Surrogate-model predictions

Within estimated r2SCAN+rVV10, the F-43m GaP(100)/P4/nmm BiOF(001) interface is found to have a work of separation of 0.68 J m-2. the Fd-3m LuIr2(111)/Fm-3m TiC(100) interface was studied in estimated r2SCAN+rVV10, where its work of separation equals 3.02 J m-2. Within estimated r2SCAN+rVV10, the Pnnm FeAs2(010)/Cm ScAl3N4(010) [wurtzite (11-20)] interface is found to have a work of separation of 1.18 J m-2. Within estimated r2SCAN+rVV10, the P-43n Ag3PO4(110)/Pnma Na2S5(110) interface is found to have a work of separation of 0.76 J m-2. Within estimated r2SCAN+rVV10, the Pm-3n W(100)/P-43m Cu3NbSe4(100) interface (remark: this method failed a lab check: work of separation) is found to have a work of separation of 2.27 J m-2. Within estimated r2SCAN+rVV10, the I4/mcm Hf2Si(101)/Im-3m W(110) interface is found to have a work of separation of 4.24 J m-2. Within estimated r2SCAN+rVV10, the Pm-3m LaCd(100)/P63/mmc Li3As(10-10) interface (remark: this method failed a lab check: work of separation) is found to have a work of separation of 1.09 J m-2. Within estimated r2SCAN+rVV10, I4/mcm Mo2B(101) on P-3m1 Ni2In3(10-10) is found to have a work of separation of 3.65 J m-2. Within estimated r2SCAN+rVV10, the P63/mmc Cd(0001)/Fm-3m Ni(100) interface is found to have a work of separation of 2.79 J m-2. Within estimated r2SCAN+rVV10, a TiAl(101)/B-ended aluminium diboride-structured MgB2(10−14) stack (remark: this method has passed no lab check, and failed one on pairs that react) is found to have a work of separation of 2.64 J m-2. P213 RhSi(110) on I-42m V3S(110) was studied in estimated r2SCAN+rVV10, where its work of separation equals 2.94 J m-2. Within estimated r2SCAN+rVV10, the R-3m Ba2PCl(0001)/I4/mmm Ba2ZnN2(101) interface is found to have a work of separation of 0.24 J m-2.